Machine-learning estimates, not calculations

According to ML-HSE06, K on the Zr sublattice paired with Ga on the Zr sublattice at nearest-neighbour distance in monoclinic ZrO2 (space group P21/c) (remark: shallow levels aren't counted) has a E(-1/-2) − E_VBM of 1.29 eV.

At the surrogate HSE06 level, Cu at an interstitial site directly beside one Fe atom in an interstitial position in 4H-SiC (remark: shallow levels aren't counted) shows a 0/-1 charge-state transition energy above the VBM of 2.79 eV.